## AgCd₂GaS₄ (Pmn2₁, No. 31)
ML-r²SCAN+rVV10 results
frequency of the highest longitudinal optical (LO) mode at the Γ point: 370 cm-1

## Zr₄NiN₂P (P6̄m2, No. 187)
ML-r²SCAN results
DFT+SOC formation energy: -1.37 eV/atom

## Ba₁₆La₃Y₉In₄ (P4/mmm, No. 123)
ML-r²SCAN results
mean atomic volume: 44.0 Å^3/atom

## cubic HfO₂(111)/tetragonal AuI(001) stack
ML-r²SCAN+rVV10 results
closest atomic contact across the interface: 3.23 Å